Estimates for ideal, clean interfaces

| compound | theory | work of separation W_sep [J m-2] |
|---|---|---|
| Pm3̄m Cu₃Au(110) with a Fd3̄m LuRh₂(100) overlayer | surrogate r²SCAN+rVV10 | 3.7 |
| Im-3m Mo(111) on Pa-3 PdSb2(111) | surrogate r²SCAN+rVV10 | 3.9 |
| Pnma TiB(210) with a Pm3̄m CuAu₃(100) overlayer | surrogate r²SCAN+rVV10 | 3.6 |
| Imma Zn2SnO4(001) [spinel (100)] on F-43m InAs(100) | surrogate r²SCAN+rVV10 | 1.5 |